Estimated by a model fitted to DFT

According to ML-r2SCAN, migration of the S_{O}–V_{O} pair in rhombohedral lithium tantalate (R3c) (rhombohedral, neutral charge state) has a migration barrier of 3.44 eV.

According to ML-predicted r2SCAN, I migration by the interstitial mechanism in InGaZnO4 (P2/m) (ordered crystalline, charge +1) has a migration barrier of 0.74 eV.

According to ML-r2SCAN, migration of the Cl_{As}–V_{As} pair in gallium arsenide (3+ charge state) has a migration barrier of 2.36 eV.

According to ML-HSE06, Zr migration by the vacancy mechanism in CaF2 (Fm-3m) (fluorite-type, on Ca's site, paired with a vacancy of Ca, charge 0) has a migration barrier of 2.75 eV.

According to ML-predicted r2SCAN, W diffusing interstitially in monoclinic gallium oxide (C2/m) (β-phase, neutral charge state) has a migration barrier of 1.19 eV.

At the ML-predicted r2SCAN level, Ca migration by the vacancy mechanism in TiO2 (I41/amd) (anatase, on Ti's site, paired with a vacancy of Ti, charge -6) shows a migration barrier of 2.16 eV.

According to ML-estimated r2SCAN, Ca migration by the interstitial mechanism in AlAs (F-43m) (zinc-blende, charge +2) has a migration barrier of 1.56 eV.

At the surrogate r2SCAN level, H diffusing interstitially in hexagonal molybdenum disulfide (P6₃/mmc) (bulk 2H, 1+ charge state) shows a migration barrier of 0.55 eV.

At the ML-r2SCAN level, Pt diffusing interstitially in orthorhombic yttrium fluoride (Pnma) (orthorhombic, 2+ charge state) shows a migration barrier of 1.99 eV.

According to surrogate HSE06, Lu diffusing interstitially in trigonal silica (P3₂21) (α-quartz, 1+ charge state) has a migration barrier of 0.99 eV.

At the ML-r2SCAN level, migration of the Re_{Zr}–V_{Zr} pair in cubic zirconium nitride (Fm-3m) (rock-salt) shows a migration barrier of 4.01 eV.

According to ML-estimated r2SCAN, Fe diffusing interstitially in orthorhombic hafnium oxide (Pca2₁) (polar orthorhombic, neutral charge state) has a migration barrier of 1.52 eV.